A fitted model's guesses for real and hypothetical materials.

## LiY<sub>2</sub>AlO in Pnma, orthorhombic
ML-HSE06 results
estimated band gap E<sub>g</sub>: 0.0 eV

## La3Ge3Te14Pd3Pb6Se7 in P-1
ML-HSE06 results
estimated band gap E<sub>g</sub>: 0.1 eV

## Pr<sub>17</sub>Ho<sub>6</sub>InO<sub>36</sub> in P1, triclinic
ML-HSE06 results
remark: 4f levels left out
estimated band gap E<sub>g</sub>: 5.1 eV

## K<sub>6</sub>HgF<sub>8</sub> in R-3, rhombohedral
ML-HSE06 results
estimated band gap E<sub>g</sub>: 5.4 eV

## Rb<sub>2</sub>MgWF<sub>6</sub> in I4/mmm, tetragonal
ML-HSE06 results
estimated band gap E<sub>g</sub>: 2.6 eV

## NaKCa<sub>2</sub>Cl<sub>6</sub> in P3<sub>1</sub>21, trigonal
ML-HSE06 results
estimated band gap E<sub>g</sub>: 6.9 eV

## MgAg2SnS4 in I222
ML-DD-RSH-CAM with spin-orbit coupling results
estimated band gap E<sub>g</sub>: 2.2 eV

## sulvanite-type Cu<sub>3</sub>TaTe<sub>4</sub>
ML-DD-r2SCANH with spin-orbit coupling results
estimated band gap E<sub>g</sub>: 1.7 eV

## Rh<sub>3</sub>TlPbSe<sub>2</sub> in R-3m, rhombohedral
ML-HSE06 results
estimated band gap E<sub>g</sub>: 0.0 eV

## CaTcO<sub>3</sub> in P-1, triclinic
ML-HSE06 results
estimated band gap E<sub>g</sub>: 2.7 eV

## CuSbSe in Pmn21
ML-HSE06 results
estimated band gap E<sub>g</sub>: 0.0 eV

## LiZnIrF<sub>6</sub> in P-31c, trigonal
ML-HSE06 results
estimated band gap E<sub>g</sub>: 4.5 eV

## MnZnGa3Au in P21/m
ML-HSE06 results
estimated band gap E<sub>g</sub>: 0.0 eV

## Tl<sub>3</sub>In<sub>3</sub>SiS<sub>8</sub> in Cc, monoclinic
ML-HSE06 results
estimated band gap E<sub>g</sub>: 2.7 eV

## Nb<sub>18</sub>Si<sub>9</sub>P<sub>7</sub>Ru<sub>5</sub> in Pm, monoclinic
ML-HSE06 results
estimated band gap E<sub>g</sub>: 0.0 eV

## CsMo<sub>2</sub>Br<sub>7</sub> in I4<sub>1</sub>/amd, tetragonal
ML-HSE06 results
estimated band gap E<sub>g</sub>: 2.4 eV